Machine-learning estimates, not calculations

surrogate r²SCAN+rVV10 predicts that cadmium fluoride (111) (Fm-3m) with a titanium disilicide (001) (Cmcm) overlayer (remark: this method failed a lab check: work of separation) has a work of separation W_sep of 1.04 J m-2.
surrogate r²SCAN+rVV10 gives copper germanide (001) (Pmmn) with a silver(111) (Fm-3m) overlayer a work of separation W_sep of 2.18 J m-2.
surrogate r²SCAN+rVV10 gives yttrium oxyfluoride (01-12) (R-3m) with a palladium(100) (Fm-3m) overlayer (remark: this method failed a lab check: work of separation) a work of separation W_sep of 1 J m-2.
surrogate r²SCAN+rVV10 gives Ca3SnO(100) (Pm-3m) with a dimolybdenum nitride (001) (I41/amd) overlayer (remark: this method failed a lab check: work of separation) a work of separation W_sep of 1.07 J m-2.